Machine-learning estimates, not calculations

When a defect pair of Lu at the Zr position and Cl at the O position in m-ZrO₂ is calculated with ML-HSE (remark: shallow levels aren't counted), the (+4/+2) charge transition level above the VBM is 0.33 eV.
We ran ML-estimated HSE on a defect pair of a Na interstitial and Ca at the W position in 2H-WSe₂ and found that its binding energy (positive if bound) for (Ca_W–Naᵢ)⁰ from Ca_W⁻¹ + Naᵢ⁺¹ is 0.64 eV.
When a defect pair of a Cr interstitial and Y at the Al position in wurtzite AlN (P6₃mc) is calculated with ML-predicted HSE, the binding energy (positive if bound) for EF at the CBM is 0.72 eV.
We ran ML-HSE on a defect pair of a Li interstitial and Y at the Mg position in rocksalt MgO and found that its binding energy (positive if bound) for (Y_Mg–Liᵢ)⁺¹ from Y_Mg⁰ + Liᵢ⁺¹ is 0.08 eV.
When a defect pair of Sc at the Si position and Cr at the C position in 4H-SiC is calculated with surrogate HSE (remark: shallow levels aren't counted), the (0/-1) charge transition level above the VBM is 2.32 eV.
When Coᵢ migration in zincblende AlAs (+3 charge state) is calculated with ML-r²SCAN, the migration barrier is 1.39 eV.
We ran estimated HSE on a defect pair of Sn at the W position and C at the W position in 2H-WS₂ (P6₃/mmc) and found that its binding energy (positive if bound) for (C_W–Sn_W)⁻¹ from C_W⁰ + Sn_W⁻¹ is 0.68 eV.
We ran surrogate HSE on a defect pair of Ti at the Si position and P at the Si position in sinoite (Si₂N₂O) and found that its binding energy (positive if bound) for (P_Si–Ti_Si)⁻¹ from P_Si⁻¹ + Ti_Si⁰ is 1.05 eV.
When Cl on O's site next to Mo on Al's site in α-Al2O3 (R-3c) is calculated with ML-HSE (remark: shallow levels aren't counted), the (-1/-2) charge transition level above the VBM is 7.63 eV.
When a defect pair of interstitial O and a Co interstitial in baddeleyite-type HfO₂ is calculated with surrogate HSE, the binding energy (positive if bound) for (Coᵢ–Oᵢ)⁺³ from Coᵢ⁺³ + Oᵢ⁰ is 0.34 eV.
We ran ML-estimated HSE on Si on O's site next to interstitial Be in hexagonal La2O3 (P-3m1) and found that its binding energy (positive if bound) for (Si_O–Beᵢ)⁺⁶ from Si_O⁺⁴ + Beᵢ⁺² is -0.7 eV.
When La on Mo's site next to Mg on Mo's site in 2H-MoS2 (P63/mmc) is calculated with ML-estimated HSE (remark: shallow levels aren't counted), the (-2/-3) charge transition level above the VBM is 1.36 eV.
We ran estimated HSE on Si on Be's site next to interstitial H in wurtzite BeO (P63mc) (remark: shallow levels aren't counted) and found that its (+1/-1) charge transition level below the CBM is 2.36 eV.
We ran ML-HSE on a defect pair of a Na interstitial and Ge at the In position in bixbyite In₂O₃ (Ia3̄) and found that its binding energy (positive if bound) for EF at midgap is -0.17 eV.
We ran surrogate HSE on Ba on Ga's site next to Se on As's site in zinc-blende GaAs (F-43m) (remark: shallow levels aren't counted) and found that its (+1/0) charge transition level above the VBM is 0.07 eV.
When a defect pair of a H interstitial and substitutional B in C (Fd3̄m) is calculated with ML-predicted HSE, the binding energy (positive if bound) for (B_C–Hᵢ)⁻¹ from B_C⁻¹ + Hᵢ⁰ is -0.21 eV.